Estimated by a model fitted to DFT

Formula, Symmetry, System, Method, Remark, Result
m-ZrO2, -, Cu occupying one Zr site paired with C at a site normally held by Zr at nearest-neighbour distance, ML-HSE06, -, binding energy of the pair in charge state +1 1.3 eV
polar orthorhombic HfO2, Pca21, interstitial O directly beside the W-on-Hf substitution, ML-estimated HSE06, -, association energy for W_Hf(-4) + O_i(-2) → W_Hf–O_i(-6) -0.12 eV
HfZrO4, Pc, "Ca_Zr-Li_i pair, an ordered alloy", estimated HSE06, -, binding energy (positive if they attract) (Ca_Zr(-2) + Li_i(-1) → Ca_Zr–Li_i(-3)) 0.13 eV
α-Al2O3, -, nearest-neighbor pair of sodium substituting for aluminum and magnesium in place of one aluminum atom, estimated HSE06, shallow levels aren't counted, 0/-1 ionization level above the VBM 1.1 eV